Estimates, from a fitted model

# ML-estimated lattice constant [angstroms]; ML-estimated thermal conductivity κ [W/(m K)]; ML-estimated atomic volume Ω [Å³]; ML-estimated bulk modulus [GPa]; ML-estimated enthalpy of formation [eV/atom]
ErLiSi [P-62m] 6.66 2.80 19.4 67 -0.64
La6O12S [R-3] 10.03 2.54 15.9 123 -3.47
SrHAlC [P3m1] 3.718 7.6 14.7 71 -0.40
Ti4.8138Nb0.0982Si2.912Al0.176 [P63/mcm] 7.70 10.3 15.6 138 -0.77
Cu2Zn0.33Fe0.67SnS4 [I-42m] 5.632 2.56 19.9 72 -0.53
S3Cr2Si3O12 [Ia-3d] 10.47 4.02 12.4 71 -2.18
BaGaRh2Au [I4/mmm] 5.177 14.5 20 86 -0.53
GaO3Pb [P63/mmc] 4.692 4.31 12.9 139 -1.63